Machine-learning estimates, not calculations

{"formula": "Fd-3m YNi2(110) on P42/nmc ZrO2(100)", "xc": "surrogate r2SCAN+rVV10", "remark": "this method failed a lab check: work of separation", "work of separation per unit area [J m⁻²]": 2.37}
{"formula": "KO (010) on top of HgCdO2 (100)", "xc": "surrogate r2SCAN+rVV10", "work of separation per unit area [J m⁻²]": 0.75}
{"formula": "PbTe (100) on top of HfS2 (0001)", "xc": "surrogate r2SCAN+rVV10", "work of separation per unit area [J m⁻²]": 0.35}
{"formula": "Ba2ZrO4 (001) on top of KAuO2 (010)", "xc": "surrogate r2SCAN+rVV10", "work of separation per unit area [J m⁻²]": 0.34}
{"formula": "Pm-3m HoHg(110) on Cc Cu2SiS3(010)", "xc": "surrogate r2SCAN+rVV10", "remark": "this method failed a lab check: work of separation", "work of separation per unit area [J m⁻²]": 2.01}
{"formula": "TiO2 (100) (P42/mnm) on top of Cu3VS4 (110)", "xc": "surrogate r2SCAN+rVV10", "work of separation per unit area [J m⁻²]": 0.68}
{"formula": "ZnCl2 (010) on top of Si (100)", "xc": "surrogate r2SCAN+rVV10", "work of separation per unit area [J m⁻²]": 1.11}
{"formula": "Al (110) on top of AlGaAs2 (112) [zincblende (110)]", "xc": "surrogate r2SCAN+rVV10", "remark": "this method failed a lab check: work of separation", "work of separation per unit area [J m⁻²]": 1.1}
{"formula": "YPt3 (100) on top of Ru2B3 (10-11)", "xc": "surrogate r2SCAN+rVV10", "work of separation per unit area [J m⁻²]": 4.36}
{"formula": "Sr2NBr (10-14) on top of cubic CsPbBr3 (110)", "xc": "surrogate r2SCAN+rVV10", "work of separation per unit area [J m⁻²]": 0.5}
{"formula": "MoO3 (100)/Mo (110) interface", "xc": "surrogate r2SCAN+rVV10", "remark": "this method failed a lab check: a work of adhesion's change between two substrates", "interface separation energy [J m⁻²]": 2.45}
{"formula": "CaCO3 (10−14)/Fe (110) interface", "xc": "surrogate r2SCAN+rVV10", "remark": "this method failed a lab check: a work of adhesion's change between two substrates", "interface separation energy [J m⁻²]": 0.94}
{"formula": "Pd (100) on top of α-W (111)", "xc": "surrogate r2SCAN+rVV10", "work of separation per unit area [J m⁻²]": 4.89}
{"formula": "Pt2B (10-10) on top of Pd (110)", "xc": "surrogate r2SCAN+rVV10", "work of separation per unit area [J m⁻²]": 3.58}
{"formula": "FeSe2 (010) on top of SiC (100) (F-43m)", "xc": "surrogate r2SCAN+rVV10", "work of separation per unit area [J m⁻²]": 2.47}
{"formula": "ZnWO4 (010) on top of Cs2P3 (001)", "xc": "surrogate r2SCAN+rVV10", "work of separation per unit area [J m⁻²]": 0.36}
{"formula": "Al(111) on Ti2N(101) (anti-rutile structure)", "xc": "surrogate r2SCAN+rVV10", "remark": "this method has passed no lab check, and failed one on pairs that react", "interface separation energy [J m⁻²]": 2.67}
{"formula": "Ni3N (10-11) on top of W2B (101)", "xc": "surrogate r2SCAN+rVV10", "work of separation per unit area [J m⁻²]": 5.35}
{"formula": "Ti5Al2C3 (0001) on top of Na2PtO2 (011)", "xc": "surrogate r2SCAN+rVV10", "remark": "this method failed a lab check: work of separation", "work of separation per unit area [J m⁻²]": 1.92}
{"formula": "MnPt (101) on top of KLaTe2 (01-12)", "xc": "surrogate r2SCAN+rVV10", "remark": "this method failed a lab check: work of separation", "work of separation per unit area [J m⁻²]": 1.23}
{"formula": "NdTe (100) on top of FeAl6 (001)", "xc": "surrogate r2SCAN+rVV10", "work of separation per unit area [J m⁻²]": 1.33}
{"formula": "PdHg (110) on top of WB (001)", "xc": "surrogate r2SCAN+rVV10", "work of separation per unit area [J m⁻²]": 2.43}
{"formula": "La2Hf2O7 (110) on top of ScPtSb (110)", "xc": "surrogate r2SCAN+rVV10", "work of separation per unit area [J m⁻²]": 0.93}
{"formula": "Ru (0001) on top of Cu2CdGeTe4 (103)", "xc": "surrogate r2SCAN+rVV10", "remark": "this method failed a lab check: work of separation", "work of separation per unit area [J m⁻²]": 2.45}